Q: What does ML-RPBE give for a (110)-oriented Fe₂CoSnC surface (#65)?
A: The Ead of H using RPBE is -0.37 eV.

Q: What does ML-r²SCAN+rVV10 give for zinc germanium tin magnesium oxide glass (Ge/(Zn+Ge+Sn+Mg) = 0.23, Sn/(Zn+Ge+Sn+Mg) = 0.12, Mg/(Zn+Ge+Sn+Mg) = 0.04) (remark: a learned potential made the glass)?
A: The density is 5.37 g cm⁻³.